In place of calculations or measurements, all entries below give a machine-learned model's estimate of what the named method would yield. Some random noise has been added.

The entry for niobium at an interstitial site bound to a vacancy with one Se on neighbouring lattice sites in diamond cubic Si (Fd-3m) records the estimated HSE interstitial trapping energy (energy before capture minus energy after, neutral charge states throughout) as 3.3 eV.
According to estimated r²SCAN, the segregation energy (negative when the best interface site is more stable than a site inside the semiconductor) for boron on a host lattice site at the buried interface of a-Sc0.9Al0.1O1.5-covered Si(100) (remark: an idealized interface; a learned potential made the glass) equals -0.5 eV.
The estimated HSE number for the complex binding energy for neutral pair from neutral constituents (positive if bound) of Mn at an interstitial site neighboring Hf on the Si site in 4H-carborundum is 0.66 eV.
The relaxed adhesion energy (work per area to split the interface, minimized over which surface keeps the impurity) obtained with estimated r²SCAN+rVV10 for the interface between In(101) and HfN(001) containing 8.0 atoms/nm² of fluorine (remark: this method has passed no lab check, and failed one on pairs that react) is 1.0 J/m².
For the pair binding energy (positive means attraction) for neutral defects for a defect pair of an oxygen self-interstitial and an oxygen self-interstitial (O_i–O_i) in rutile titanium dioxide, the estimated HSE value is 0.0 eV.
Applied to the Ir2Si (Co2Si type)/Si(111) heterointerface hosting substitutional arsenic on the Si site (remark: an idealized interface), estimated r²SCAN gives the interfacial segregation energy as -0.9 eV.
Method: estimated r²SCAN+rVV10; property: separation energy per unit area (after relaxation, impurity kept on the side that minimizes the energy); structure: Bi(0001) on YB6(111) with an amount of phosphorus equivalent to 2.14 ML where the two meet (remark: this method has passed no lab check, and failed one on pairs that react); value: 0.4 J/m².
Turning to the Ta3Sn/Si(110) interface with interstitial titanium (remark: an idealized interface), the estimated r²SCAN segregation energy (minimum dopant energy over interface sites minus its energy within the semiconductor) amounts to -2.2 eV.
If estimated HSE is used for the $\mathrm{Pd_{La}}$–$\mathrm{Va_{La}}$ pair in A-La$_2$O$_3$, the resulting binding energy (positive if they attract) (between neutral defects) is -0.6 eV.
Density functional theory with estimated r²SCAN puts the best-site segregation energy for nitrogen on a host lattice site where a-Y2O3 meets Si(100) (remark: an idealized interface; a learned potential made the glass) at -1.9 eV.
With estimated HSE, the E<sub>bind</sub> (positive means attraction) for neutral pair from neutral constituents for Pd on Ge's site next to interstitial W in zinc-blende SiGe (F-43m, an ordered alloy) is 1.8 eV.
Estimated r²SCAN+rVV10 predicts the work of separation (relaxed, with the impurity staying on whichever surface gives the lower energy) for the W(110)/polar orthorhombic hafnia-type HfO2(210) interface with hydrogen at a dose of 7.9e14 cm^-2 (remark: this method failed a lab check: a work of adhesion's change between two substrates) to be about 1.3 J/m².
Estimated HSE puts the Eb (neutral defects, positive if bound) for the complex formed by an interstitial manganese atom and indium on a lattice site in elemental silicon at about 1.48 eV.
The estimated HSE number for the association energy for neutral pair from neutral constituents (positive if bound) of Si_As–S_As in cubic boron monoarsenide is 1.74 eV.
